Surrogate-model predictions

crystal & method & remark & result \\
\hline
film of I4/mmm Sr4P2O(101) on F-43m GaSb(110) & estimated r²SCAN+rVV10 & - & work of interfacial separation 0.8 J/m^2 \\
Pb(001) on BaF2(110) (fluorite structure) & estimated r²SCAN+rVV10 & this method failed a lab check: a work of adhesion's change between two substrates & work of separation (WoS) 0.3 J/m^2 \\
film of P63/mmc Mo2GaC(0001) on Im-3m Na(111) & estimated r²SCAN+rVV10 & - & work of interfacial separation 1.4 J/m^2 \\
Pm-3m VTc(110) on P213 PtAl(110) & estimated r²SCAN+rVV10 & - & work of interfacial separation 3.8 J/m^2 \\